These notes report only estimates from a machine-learned model of what the named methods would give, not calculations or measurements. Some random noise has been added.

As for the Li-Nb pair (Li_Ge–Nb_Ge) in Ge, the binding energy (positive if they attract) (between neutral defects) with ML-estimated DFT-HSE06 comes out at 2.5 eV.
If ML-estimated DFT-HSE06 is used for the S_i-Sc_i associate in zinc-blende SiGe (ordered alloy), the resulting association energy for neutral defects (positive if bound) is 1.75 eV.
ML-estimated DFT-r2SCAN puts the interfacial segregation energy (energy at the preferred interface site, taking the semiconductor interior as zero) for one gallium atom in place of a host Ge atom at an interface site in the ZrSi2/Ge(110) stack (remark: an idealized interface) at about -0.50 eV.
Turning to one ruthenium atom in an interstitial position at the interface of Li on SiGe(110) (remark: an idealized interface), the ML-estimated DFT-r2SCAN segregation energy (final minus initial energy as the dopant leaves the semiconductor interior for the best interface site) amounts to -1.2 eV.
Q: What is the ML-estimated DFT-r2SCAN interface segregation energy (referenced to the dopant inside the semiconductor, negative if the best interface site attracts it) for fluorine at an interstitial site placed at the amorphous Al2Si2O7-on-Ge(100) interface (remark: an idealized interface; a learned potential made the glass)? A: about -2.44 eV.
Checked the ML-estimated DFT-HSE06 E_bind for neutral defects (positive = bound) for F on Ge's site next to Fe on Ge's site in diamond-cubic Ge (Fd-3m) and got 1.3 eV.
When a defect pair of a Fe interstitial and a Cl interstitial in Si is treated with ML-estimated DFT-HSE06, the complex binding energy for neutral pair from neutral constituents (energy cost of separating the pair) is 0.4 eV.
This section concerns interstitial lithium at the interface between amorphous SiN0.52O1.22 and SiGe(100) (remark: an idealized interface; a learned potential made the glass), whose dopant segregation energy in ML-estimated DFT-r2SCAN is about -3.4 eV.
The entry for the Hf2Si (CuAl2 type)/Ge(100) heterointerface hosting tungsten at an interstitial site (remark: an idealized interface) records the ML-estimated DFT-r2SCAN segregation energy per atom (most stable interface position minus a position inside the semiconductor) as about -3.9 eV.
Based on ML-estimated DFT-HSE06, the pair binding energy (isolated defects minus complex) for neutral pair from neutral constituents for a niobium interstitial defect complexed with a nickel interstitial defect in zinc blende AlAs (No. 216) is estimated at 0.9 eV.
The ML-estimated DFT-HSE06 functional places the attachment energy (one extra neutral interstitial joining a neutral cluster, positive if bound) for interstitial hafnium attached to the vacancy-centred P4V cluster in Ge at about 2.98 eV.
